Rough figures, taken from calculations and perturbed at random

{"compound": "diamond cubic Si", "space_group": "Fd-3m", "system": "Au on Si's site next to Bi on Si's site", "method": "approximate HSE06", "neutral-state association energy [eV]": 1.24}